Hf6Nb3GaFeAg4 (P21/m) by ML-DFT (r2SCAN) -> plasma energy ħω_p 2.67 eV
MgSeO3 (Pnma) by ML-r2SCAN+rVV10 -> hole mass 2.30 m_e
triclinic C$_{20}$H$_{28}$CoN$_{4}$O$_{12}$ (P$\bar{1}$, #2), (010) slab by ML-DFT (r2SCAN) -> γ$_{surf}$ 0.17 J m⁻²
tetragonal As1 Bi1 Ca2 K2 (P4mm, #99) by ML-r2SCAN+rVV10 -> hole mass 2.91 m_e
Nb6CuAl (Pm-3) by ML-DFT (r2SCAN) -> shear modulus μ 59 GPa
Ba3Ca2Bi3 (P63/mcm) by ML-r2SCAN+rVV10 -> predicted bandgap energy 0.00 eV
GeS monolayer on a Ta (111) electrode by ML-r2SCAN+rVV10 -> W$_{ad}$ (unrelaxed) 5.94 J m⁻²
Pt (111) deposited on OsB$_{2}$ (210) by ML-r2SCAN+rVV10 (remark: this method failed a lab check) -> work of separation (WoS) 3.74 J m⁻²
Ta3Sn on ZnO(0001) by ML-DFT (r2SCAN) -> interface energy E$_{int}$ -1.91 J m⁻²
monoclinic Cs1 Rb1 S2 Sn1 Te1 (C2/m, #12) by ML-r2SCAN+rVV10 -> formation enthalpy -1.03 eV/atom
Na2TlW2Mo2O12 (P-4m2) by ML-r2SCAN+U -> plasma energy ħω_p 3.43 eV
amorphous Sn0.5Ti0.5O0.91N0.39 on GaN by ML-r2SCAN with hybrid band edges (remark: a learned potential made the glass; this method failed a lab check) -> conduction band offset (insulator relative to the semiconductor) -0.04 eV
monoclinic O7 P2 (P2$_{1}$/c, #14) by ML-hybrid DFT (HSE06) -> predicted bandgap energy 5.67 eV
amorphous Si–Ca–O–N (35.3 at.% Si, 5.3 at.% Ca, 26.8 at.% O and 32.7 at.% N) by ML-r2SCAN with HSE06's shift (remark: a learned potential made the glass; this method failed a lab check) -> predicted Tauc gap 5.04 eV
orthorhombic Ca1 Ni5 Zn7 (Imm2, #44) by ML-DFT (r2SCAN) -> bulk resistivity at room temperature 16.3 μΩ cm
La4IrTe2S (P2/m) by ML-r2SCAN+rVV10 -> formation enthalpy -1.72 eV/atom
Mg6Al14V7Ru14 (P4/mmm) by ML-DFT (r2SCAN) -> predicted bandgap energy 0.00 eV
monoclinic Hg1 Mg7 O64 Zn56 (Cm, #8) by ML-hybrid DFT (HSE06) -> predicted bandgap energy 2.49 eV
amorphous Mg–Sc–O (35.3 at.% Mg, 11.8 at.% Sc and 52.9 at.% O) by ML-DFT (r2SCAN) (remark: a learned potential made the glass) -> predicted bandgap with tail states 3.61 eV
ZnO (Fm-3m), interstitial Co by an ML model of the study of a defect (r2SCAN, against HSE06's band edges) (remark: further charges may be stable) -> energy of formation of the defect with the Fermi energy at the gap centre, in the growth limit that favours it 2.15 eV
Fm-3m Pt(111) on Pm-3m BaZrO3(100) by ML-r2SCAN+rVV10 with HSE06 band edges (remark: this method failed a lab check) -> n-type Schottky barrier 2.34 eV
rhombohedral B2 Mg1 O6 Pb1 (R$\bar{3}$, #148) by ML-r2SCAN+rVV10 -> formation enthalpy -2.30 eV/atom
orthorhombic Cs1 Mn1 S3 Y1 (Cmcm, #63), (031) slab by ML-r2SCAN+rVV10 -> ionisation energy 4.14 eV
trigonal ordered Al$_{0.5}$Ga$_{0.5}$Te (P$\bar{3}$m1, #164), (0001) slab by ML-r2SCAN+rVV10 -> ionisation energy 5.05 eV